Surrogate-model predictions (not calculations):

Compound  Functional  Remark  Energy of formation per atom [eV per atom]
amorphous Ge21Se51Te28  ML-r2SCAN+D3  a learned potential made the glass  -0.07
amorphous Ge11S89 (at.%)  ML-r2SCAN+D3  a learned potential made the glass  -0.05
amorphous Al0.59Si0.41O1.48N0.15  ML-r2SCAN  a learned potential made the glass  -2.82
amorphous Ge24Si6Se70 (at.%)  ML-r2SCAN+D3  a learned potential made the glass  -0.20
amorphous Si17Te83 (at.%)  ML-r2SCAN+D3  a learned potential made the glass  0.07
amorphous (Sc2O3)0.439(SiO2)0.374(Y2O3)0.187  ML-r2SCAN  a learned potential made the glass  -3.47
amorphous Ga4Sb8Se88 (at.%)  ML-r2SCAN+D3  a learned potential made the glass  0.00
amorphous As11Sb22Te22Se45 (at.%)  ML-r2SCAN+D3  a learned potential made the glass  -0.05
amorphous Ge24Si5Se71 (at.%)  ML-r2SCAN+D3  a learned potential made the glass  -0.18
amorphous (SiO2)0.586(MgO)0.366(Ta2O5)0.047  ML-r2SCAN  a learned potential made the glass  -2.92
amorphous Zn0.56Si0.28Ta0.16O0.93N0.4  ML-r2SCAN  a learned potential made the glass  -1.91
amorphous (Y2O3)0.298(SiO2)0.473(Al2O3)0.229  ML-r2SCAN  a learned potential made the glass  -3.35
amorphous Sb15Ga9Si4Se72  ML-r2SCAN+D3  a learned potential made the glass  -0.21
amorphous As93Ti7 oxynitride with 29% N  ML-r2SCAN  a learned potential made the glass  -1.40
amorphous Si0.58Ti0.42O1.29N0.48  ML-r2SCAN  a learned potential made the glass  -2.37
amorphous Si0.74Y0.26O0.99N0.58  ML-r2SCAN  a learned potential made the glass  -2.39
amorphous Si83Sc11Ti6 oxynitride with 6% N  ML-r2SCAN  a learned potential made the glass  -2.86
amorphous Si0.84Sr0.16O1.38N0.3  ML-r2SCAN  a learned potential made the glass  -2.60
amorphous Ga26Si18Te21Se35 (at.%)  ML-r2SCAN+D3  a learned potential made the glass  -0.35
amorphous Ge29Si12Se59 (at.%)  ML-r2SCAN+D3  a learned potential made the glass  -0.24
amorphous Ga11Ge15As17Se57 (at.%)  ML-r2SCAN+D3  a learned potential made the glass  -0.23
amorphous Ga8Ge8Se84 (at.%)  ML-r2SCAN+D3  a learned potential made the glass  -0.10
amorphous Al0.67Mg0.33O0.68N0.44  ML-r2SCAN  a learned potential made the glass  -2.23
amorphous (MgO)0.49(SiO2)0.33(TiO2)0.18  ML-r2SCAN  a learned potential made the glass  -2.98